However they are worded, all statements below give machine-learned estimates of the named method's results, not calculations or measurements. Some random noise has been added.

According to ML-r2SCAN, the minimum segregation energy (interface minus semiconductor interior, at the most favourable site) for the boron interstitial at an interface site in the Y (hcp)/Ge (001) stack (remark: an idealized interface) equals about -3.26 eV.
If ML-r2SCAN is used for a substitutional aluminum atom placed at the a-SiO1.22N0.52-on-Si (001) interface (remark: an idealized interface; a learned potential made the glass), the resulting dopant segregation energy (best interface site relative to the semiconductor interior, negative if the interface is preferred) is -1.0 eV.
The segregation energy (energy change on moving the dopant from inside the semiconductor to its most stable interface site) obtained with ML-r2SCAN for one boron atom in place of a host Si atom at the interface of NbIr on SiGe (001) (remark: an idealized interface) is -0.8 eV.
The interfacial segregation energy that ML-r2SCAN assigns to Mo3Ga on Si (110) with one nitrogen atom in place of a host Si atom at the interface (remark: an idealized interface) is -2.0 eV.
Modelling the nitrogen interstitial at the junction of Sb and Si (001) (remark: an idealized interface) with ML-r2SCAN, one finds that the segregation energy is -0.9 eV.
For the hafnium interstitial sitting between the VRh (relaxed from COD 1523175) film and the Ge (001) surface (remark: an idealized interface), ML-r2SCAN gives the dopant segregation energy (best interface site relative to the semiconductor interior, negative if the interface is preferred) as -3.38 eV.
Based on ML-r2SCAN, the bulk-to-interface transfer energy (dopant energy at the best interface site minus that in the semiconductor) for one fluorine atom in an interstitial position at an interface site in the VGe2/Si (110) stack (remark: an idealized interface) is estimated at about -1.1 eV.
The ML-r2SCAN prediction for the segregation energy (minimum dopant energy over interface sites minus its energy within the semiconductor) of the NbGe2/Si (110) heterointerface hosting nitrogen at a site normally held by Si (remark: an idealized interface) is about -2.62 eV.
